Machine-learning estimates for possibly hypothetical materials.

Compound & Symmetry & System & Functional & Remark & Transition level above valence band (+1/0) [eV] \\
\hline
Lu2YN3 & P-3m1 & N on Lu's site & ML-HSE & further charges may be stable & 0.58 \\
Ag1 F15 In2 O4 Sr2 & P-1 & F-site vacancy & ML-HSE & further charges may be stable & 1.45 \\